Estimated by a model fitted to DFT

Crystal  Method  Remark  Work of separation [J m⁻²]
Cu3Au-type HfIr3(100)/B2 thorium monotelluride (100)  ML-predicted r2SCAN+rVV10  -  6.31
cubic scandium trialuminide (100)/cubic zinc selenide (100)  ML-predicted r2SCAN+rVV10  this method failed a lab check: work of separation  1.36
indium monoselenide (0001) [P63/mmc]/triclinic magnesium pyrovanadate (001)  ML-predicted r2SCAN+rVV10  -  0.28
orthorhombic hafnium monosilicide (210)/hexagonal molybdenum phosphide (10-10)  ML-predicted r2SCAN+rVV10  -  2.45
P63/mmc Ti(10-10) on I4/mmm Gd2BiO2(103)  ML-predicted r2SCAN+rVV10  -  3.11
P6/mmm YGa2(10-11) on Fm-3m Ac(110)  ML-predicted r2SCAN+rVV10  -  1.91
CuAu(101)/Al-terminated Ti2AlN(0001) stack  ML-predicted r2SCAN+rVV10  this method has passed no lab check, and failed one on pairs that react  3.06
cubic silver chloride (110)/cubic germanium(111)  ML-predicted r2SCAN+rVV10  -  1.14